# Learned estimates of DFT results for materials that may not exist (not simulated directly)

Q: What does ML-r2SCAN+rVV10 give for Cs9 H1 Li3 Sc9 Se20 [R-3m]?
A: The ΔE_f is -1.77 eV atom⁻¹.

Task: estimate the ML-DFT-PBEsol result for Lu5 Sn1 Te5 [C2/m].
Answer: estimated electronic band gap 0.00 eV

Task: estimate the ML-HSE06 with spin–orbit coupling result for the In₀.₃₁₂₅Al₀.₆₈₇₅As₀.₅P₀.₅–Al₀.₂₅Ga₀.₇₅As₀.₄₃₇₅P₀.₅Sb₀.₀₆₂₅ heterointerface on GaAs(001) (remark: this method failed a lab check).
Answer: conduction band lineup (Al₀.₂₅Ga₀.₇₅As₀.₄₃₇₅P₀.₅Sb₀.₀₆₂₅ measured from In₀.₃₁₂₅Al₀.₆₈₇₅As₀.₅P₀.₅) 0.11 eV

Q: What does ML-r2SCAN+rVV10 give for the (110) surface plane of Al6 F7 H7 S2 [Ama2]?
A: The ionisation energy is 7.08 eV.